{"formula": "Be4Zn8Te3O21", "sg": "Pca2_1", "xc": "ML-HSE06 hybrid DFT", "ΔH_f [eV atom⁻¹]": -1.6}